Estimated by a model fitted to DFT

{"compound": "wurtzite GaN", "system": "Hf_Ga-Y_Ga complex", "method": "surrogate HSE06", "binding energy, neutral complex from neutral partners [eV]": 0.07}
{"compound": "hafnon (HfSiO4)", "system": "vacancy of Si next to interstitial Mn", "method": "ML-HSE06", "binding energy associated with v_Si(0) + Mn_i(+3) → v_Si–Mn_i(+3) [eV]": 4.18}
{"compound": "diamond cubic Si", "system": "Ni interstitial immediately neighbouring an empty Si lattice site", "method": "surrogate HSE06", "binding energy (positive if they attract) (between neutral defects) [eV]": 1.33}
{"compound": "β-Ga2O3", "system": "As_Ga-V_O complex", "method": "ML-predicted HSE06", "binding energy evaluated at the conduction band's bottom [eV]": 0.82}